Machine-learning estimates:

Calculations on In2SiAu3 (Cm) with ML-r²SCAN yield a mean linear thermal expansion at 300 K of 17.1 ppm/K.
Calculations on amorphous Si–P–Ba–Ge–O (22.5 at.% Si, 4.8 at.% P, 4.8 at.% Ba, 2 at.% Ge and 65.9 at.% O) with ML-r²SCAN+rVV10 (remark: a learned potential made the glass) yield a formation energy of -2.87 eV/atom.